CdSbP (C2, monoclinic), substitutional tellurium impurity at the phosphorus site, growth conditions most conducive to defect formation; ML-r²SCAN+rVV10 with HSE06 band edges (remark: further charges may be stable); ΔH<sub>f</sub> (E<sub>F</sub> = E<sub>VBM</sub> + E<sub>g</sub>/2): 0.8 eV
AgScTiS4 (Imma); ML-DFT-r2SCAN; static dielectric constant ε<sub>0</sub>: 50
La2SiO5 (P21/c); ML-DFT-r2SCAN (remark: without LO-TO splitting); top zone-centre optical mode: 981 cm^-1
AlHf2N3 (C2/m), (112) surface; ML-DFT-r2SCAN; specific surface energy: 1.5 J/m2
Mn6Al9SnGe4 (P-3m1), (10-12) surface; ML-DFT-r2SCAN; specific surface energy: 1.1 J/m2
Ba<sub>15</sub>CaZnSi<sub>2</sub>Au<sub>7</sub> (R3, rhombohedral); ML-DFT-r2SCAN; plasma energy: 1.2 eV
W<sub>3</sub>Te<sub>2</sub>S<sub>4</sub> (Cmcm, orthorhombic), (1 1 1) facet; ML-r²SCAN+rVV10; ionization potential: 5.0 eV
Hf(0001)/monolayer ZrNCl contact; ML-r²SCAN+rVV10 with HSE06 band edges (remark: this method failed a lab check); Schottky barrier to the conduction band: -0.2 eV
Cu<sub>2</sub>MnZrS<sub>4</sub> (I-42m, tetragonal); ML-DFT-r2SCAN; estimated band-gap energy: 1.4 eV
Tm<sub>4</sub>B<sub>3</sub>CS<sub>4</sub> (P6<sub>3</sub>/mmc, hexagonal); ML-DFT-r2SCAN (remark: 4f levels left out); estimated band-gap energy: 0.0 eV
Rb<sub>3</sub>NaBaW<sub>3</sub>O<sub>12</sub> (Ia-3, cubic); ML-DFT-r2SCAN; ε<sub>∞</sub>: 2.7
orthorhombic La<sub>2</sub>TiO<sub>5</sub>(001) on top of monoclinic SrBi<sub>2</sub>O<sub>4</sub>(100); ML-r²SCAN+rVV10 (remark: this method failed a lab check); W<sub>sep</sub>: 0.7 J/m2
β-Al1.5Ga0.5O3/β-Ga2O3 on β-Ga2O3(−201); an ML model of a dielectric-dependent hybrid+SOC (remark: this method failed a lab check); valence-band edge of β-Al<sub>1.5</sub>Ga<sub>0.5</sub>O<sub>3</sub> above that of β-Ga<sub>2</sub>O<sub>3</sub>: -0.3 eV
ZnS (F-43m, cubic), substitutional aluminum impurity at the zinc site, growth conditions most conducive to defect formation; ML-r²SCAN with HSE06 band edges (remark: further charges may be stable); ΔH<sub>f</sub> (E<sub>F</sub> = E<sub>VBM</sub> + E<sub>g</sub>/2): -0.3 eV
film of Ag(111) on Y<sub>2</sub>O<sub>3</sub>(110) (bixbyite structure); ML-r²SCAN+rVV10 with HSE06 band edges; Schottky barrier to the conduction band: 2.8 eV
HoNi2Ge2 (I4/mmm); ML-r²SCAN+rVV10; bulk modulus B: 137 GPa
La<sub>5</sub>Cu<sub>5</sub>B<sub>6</sub>P<sub>9</sub> (R-3c, rhombohedral); ML-DFT-r2SCAN; average linear thermal expansivity at T = 300 K: 10 ppm/K
Ti<sub>3</sub>Au on AlN(10-10); ML-r²SCAN with HSE06 band edges (remark: this method failed a lab check); Schottky barrier to the conduction band: 2.4 eV
amorphous 27La<sub>2</sub>O<sub>3</sub>·54SiO<sub>2</sub>·13.1Al<sub>2</sub>O<sub>3</sub>·5.8Ta<sub>2</sub>O<sub>5</sub>; ML-DFT-r2SCAN (remark: a learned potential made the glass); estimated band gap including tail states: 4.4 eV
amorphous Sb42Ga14Se34Te10; ML-r²SCAN+D3 (remark: a learned potential made the glass); ΔE<sub>f</sub>: -0.2 eV per atom
(100)-oriented ZnPdGa2Te5 surface (P21); ML-r²SCAN+rVV10; specific surface energy: 0.4 J/m2
Tb<sub>2</sub>ScSi<sub>2</sub>S<sub>8</sub>Br (Cm, monoclinic); ML-r²SCAN+rVV10 (remark: 4f levels left out); estimated band-gap energy: 2.5 eV
amorphous Te90S10 oxide; ML-r²SCAN with HSE06's shift (remark: a learned potential made the glass; this method failed a lab check); estimated Tauc gap: 3.6 eV
Sr2ScPd (P4mm); ML-DFT-r2SCAN; estimated band-gap energy: 0.0 eV